Estimates, from a fitted model

Each compound, then its ML-estimated Debye temperature [kelvin]
TiPdP 370
Nd3Ni29Si4P10 400
Hg-Ru-Ga compound HgRu2Ga2 300
ordered In0.5Ga0.5Ni 310
LuNi2Ge (Fm-3m) 310
strontium platinum phosphide (SrPt5P3) 230
AgPtZn2 230
Nb-Al-Pt compound NbAl13Pt5 380
SV2O4 410
Zn4Fe6O12S 430
Ho4SbPd 200
cubic V-Nb compound V0.14Nb0.86 (Im-3m) 270
S11Pd9 260
MnSiAg 320
tantalum cobalt boride (Ta7Co3B8) 560
EuNi5Sb3 280
iron antimonide (Fe2Sb) 260
Bi-La-Zn compound Bi4La3Zn3 190
yttrium iron silicide (YFeSi3) 480
Ni-Sm-Ga compound Ni2SmGa2 270
Cu4Se5Tl 210
BaNi5 320
V-Ta compound V0.81Ta0.19 310
Cu3GePd 290